# Neural-network predictions

With ML-DFT-r2SCAN, we obtain for InTlSe2 [P6_3/mmc] (temperature: 300) a direction-averaged phonon thermal conductivity of the isotopically pure crystal at 300 K from the Boltzmann transport equation with r2SCAN of 0.9 W m⁻¹ K⁻¹. With ML-r²SCAN+rVV10, we obtain for In2MgS4 [I-4] (temperature: 300) a direction-averaged phonon thermal conductivity of the isotopically pure crystal at 300 K from the Boltzmann transport equation with r2SCAN of 7 W m⁻¹ K⁻¹. With ML-DFT-r2SCAN, we obtain for H7P10I [P-31m] (at a temperature of 300 K) a lattice thermal conductivity κl in the absence of isotopic disorder of 1.9 W m⁻¹ K⁻¹. With ML-DFT-r2SCAN, we obtain for CsMnSiAg3Te4S [P-1] a direction-averaged phonon thermal conductivity of the isotopically pure crystal at 300 K from the Boltzmann transport equation with r2SCAN of 0.28 W m⁻¹ K⁻¹.